Wherever a method is named below, the value is a machine-learned estimate of what it would give, not a calculation or measurement. Some random noise has been added.

ML-predicted HSE06 puts the neutral-interstitial binding energy for one Ni atom in an interstitial position held at a cluster of four P substituted next to a vacancy in silicon at 2.8 eV.
The table lists the ML-predicted HSE06 total vacancy-dopant binding energy for a single B2ZnV defect in germanium (remark: all defects neutral) as 1.10 eV.
Within the ML-predicted HSE06 approximation, the neutral-pair binding energy for the Co interstitial as a nearest neighbour of the Zr-on-Ge substitution in SiGe takes the value 1.8 eV.
The pair binding strength (energy by which the neutral pair lies below its separate neutral constituents) that ML-predicted HSE06 assigns to a single Hf atom replacing Ge with one S atom in an interstitial position as its nearest neighbour in SiGe is 2.19 eV.
Density functional theory with ML-predicted HSE06 puts the binding energy (cost of moving the two defects far apart, all species neutral) for the Li-on-Si substitution immediately neighbouring substitutional As on the Si site in SiGe at 1.78 eV.
Here the stepwise interstitial binding energy for the defect in germanium made by adding the Na_i defect to a vacancy decorated with three Zn on adjacent substitutional sites (remark: all defects neutral) is given by ML-predicted HSE06 as about 2.2 eV.
For the total binding energy (neutral cluster relative to all its separate neutral parts, positive if bound) for a cluster of one In and one N substituted next to a vacancy in germanium, the ML-predicted HSE06 value is 2.9 eV.
We report the ML-predicted HSE06 pair binding strength (energy by which the neutral pair lies below its separate neutral constituents) for a defect pair in Ge (Fd-3m) with one Mg atom in place of a host Ge atom next to the Fe_i defect as 1.6 eV.
The ML-predicted HSE06 value of the binding energy (drop in energy from two distant neutral defects to one neutral pair) for the N_i defect in the first coordination shell of the Pd_i defect in germanium is 1.2 eV.
At the ML-predicted HSE06 level, the neutral-interstitial binding energy for one Sc atom in an interstitial position added to a dopant-vacancy complex of composition Be2V in Si (Fd-3m) is 3.3 eV.
The binding energy (neutral pair relative to its separate neutral parts, positive if bound) for the Bi_Si substitutional defect paired with one Ta atom in place of a host Si atom at nearest-neighbour distance in SiGe, ordered as zinc blende (the real alloy is random), according to ML-predicted HSE06, is about 0.9 eV.
[ML-predicted HSE06] The interstitial-to-cluster binding energy for the Pt_i defect held at a single Bi4V defect in Ge (remark: all defects neutral) is about 0.6 eV.
Within ML-predicted HSE06, the binding energy for Ba at a site normally held by Si directly beside one Ag atom in an interstitial position in Si (Fd-3m) (remark: all defects neutral) comes to about 2.7 eV.
Here the pair binding strength (energy by which the neutral pair lies below its separate neutral constituents) for a single W interstitial with W at an interstitial site as its nearest neighbour in Ge is given by ML-predicted HSE06 as 2.1 eV.
